Rough figures, taken from calculations and perturbed at random

| Formula | Symmetry | System | Method | Remark | Result |
|---|---|---|---|---|---|
| alpha-Al2O3 | R-3c | C at the O position neighboring Hf at the Al position (CO–HfAl) | approximate HSE06 | C_O–Hf_Al(+5) may not be converged; C_O–Hf_Al(+4) may not be converged; the host may rearrange around C_O–Hf_Al(+4); the host may rearrange around C_O–Hf_Al(+5) | transition level above valence band (+5/+4) 1.18 eV |
| ordered Hf0.5Zr0.5O2 | Pc | Si at the Hf position (SiHf), atomically ordered alloy | approximate HSE06 | - | transition level above valence band (0/-1) 5.04 eV |
| 3C-SiC | - | P at the Si position neighboring a vacancy on the Si sublattice (PSi–VSi) | approximate HSE06 | P_Si–v_Si can rearrange into a lower defect | transition level above valence band (0/-1) 2.4 eV |
| monoclinic HfO2 | P21/c | Si at the Hf position neighboring a N interstitial (Si_Hf–N_i) | approximate HSE06 | - | transition level above valence band (+2/+1) 2.52 eV |
| monoclinic ZrO2 | - | Mg at the Zr position neighboring Ti at the Zr position (MgZr–TiZr) | approximate HSE06 | the host may rearrange around Mg_Zr–Ti_Zr(+1) | transition level above valence band (+1/0) 0.45 eV |
| c-Si | - | C at a substitutional site neighboring a Na interstitial (C_Si–Na_i) | approximate HSE06 | the host may rearrange around C_Si–Na_i(-1) | transition level above valence band (+1/-1) 0.67 eV |